# Learned estimates of DFT results

According to ML-r2SCAN, monoclinic Li2BaMo2O8 in C2/c, monoclinic has a heat of formation of -2.50 eV per atom.
According to an ML model of the study of adsorption in HSE06 (starting from r²SCAN+rVV10's structures), a (001)-oriented surface of monoclinic TiCr2WO10 in P21, monoclinic has a HSE06-calculated hydrogen adsorption energy ΔE_H of -1.29 eV.
According to ML-r2SCAN, Mo in the Ru matrix (T = 500 K) has a grain boundary segregation free energy of -0.16 eV.
According to ML-r²SCAN+rVV10, a (100)-oriented surface of orthorhombic BaZn3Al2 in Cmcm, orthorhombic has a surface energy of 0.92 J m⁻².
According to ML-r²SCAN+rVV10, orthorhombic AuAlSe2 in Ibam, orthorhombic has a hole effective mass of 0.45 m_e.
According to ML-r²SCAN+rVV10, monoclinic TlIn3Cl8 in C2/m, monoclinic has a hole effective mass of 2.84 m_e.
At the ML-r2SCAN level, Sr4Zn3GdH4 in Pm shows a predicted E_g of 0.00 eV.
At the ML model of a learned potential level, amorphous silicon yttrium tantalum oxide (Y/(Si+Y+Ta) = 0.14, Ta/(Si+Y+Ta) = 0.14) shows a mass per unit volume of 3.29 g/cm³.
According to ML-r²SCAN+rVV10, Sr4Se3S in P4/mmm has a hole effective mass of 0.82 m_e.
According to ML-HSE06, cubic Mn3VSe4 in P-43m, cubic has a predicted E_g of 1.67 eV.
According to ML-r²SCAN+rVV10, a (11-21)-oriented surface of hexagonal KPt6AlCo2 in P6/mmm, hexagonal has a WF of 4.42 eV.
According to ML-r²SCAN+rVV10, Rh3SbTe in Cmcm has a heat of formation of -0.33 eV per atom.